Rough figures, taken from calculations and perturbed at random.

The approximate r2SCAN+rVV10 with HSE06 band edges result for the conduction band offset E<sub>c</sub>(GeBi<sub>2</sub>Te<sub>4</sub>) − E<sub>c</sub>(In<sub>2</sub>Se<sub>3</sub>-tet) of GeBi2Te4 on In2Se3-tet is about -0.67 eV.
Question: For Hf-site Nb next to Hf-site Y in baddeleyite-type hafnium oxide, what is the binding energy of the complex (neutral defects, energy cost of separating the pair) in approximate HSE06? Answer: 3.68 eV.
Entry for C on O's site next to C on O's site in alpha-quartz SiO2 (P3221) (remark: C_O–C_O(-4) may not be converged): approximate r²SCAN binding energy of the complex (C<sub>O</sub><sup>-2</sup> + C<sub>O</sub><sup>-2</sup> → (C<sub>O</sub>–C<sub>O</sub>)<sup>-4</sup>, energy cost of separating the pair) = -2.74 eV.
Estimated substitutional impurity energy on the gallium site in the bulk region of In<sub>0.5</sub>Ga<sub>0.5</sub>As, referenced to the principal interface site for the Be-for-Ga or Be-for-In substitution at the heterointerface of In<sub>0.5</sub>Ga<sub>0.5</sub>As on (001)-oriented InP (1.43×10¹⁴ cm⁻²) (approximate HSE06): 0.0 eV.
Estimated binding energy of the complex (Fermi energy at the valence band edge, energy cost of separating the pair) for Si on Sb's site next to a vacancy of Sb in zinc-blende GaSb (F-43m) (remark: Si_Sb–v_Sb can rearrange into a lower defect; v_Sb can rearrange into a lower defect) (approximate HSE06): 0.2 eV.
For a system consisting of the MoSi<sub>2</sub>N<sub>4</sub>/BiClTe vdW heterojunction, the approximate r2SCAN+rVV10 with HSE06 band edges conduction band offset E<sub>c</sub>(MoSi<sub>2</sub>N<sub>4</sub>) − E<sub>c</sub>(BiClTe) is 0.82 eV.
In the approximate HSE06 description of Si on C's site next to interstitial H in 4H-SiC (P63mc), the metastable donor ionization energy (+1/0) is 0.59 eV.
